Estimates for ideal, clean interfaces

estimated r2SCAN+rVV10 gives a bcc Nb(100)/hexagonal TiSe(10-10) junction a work of separation per unit area of 2.61 J/m^2.